Crystal & Symmetry & Functional & Predicted gap slope with log volume [eV] \\
\hline
Br18 F4 I2 K8 Pd1 Te3 & P2_1, monoclinic & ML-r2SCAN+rVV10 & 1.29 \\
CsReBrCl3 & Ama2 & ML-r2SCAN+rVV10 & 0.47 \\
orthorhombic PbAl$_2$(SeO$_3$)$_2$Br$_2$ & Cmcm, #63 & ML-r²SCAN & 0.12 \\
orthorhombic Y$_4$N$_2$O$_3$ & Pnnm, #58 & ML-r²SCAN & 1.43 \\
InSeO4F & C2/m & ML-r²SCAN & -4.21 \\
Lu2CuAuO4 & P-6m2 & ML-r²SCAN & -0.72 \\
triclinic CaMn$_2$(P$_2$O$_7$)$_2$ & P1, #1 & ML-r2SCAN+U & -1.23 \\
triclinic C$_4$H$_{16}$In$_2$N$_2$ & P-1, #2 & ML-r2SCAN+rVV10 & -0.06 \\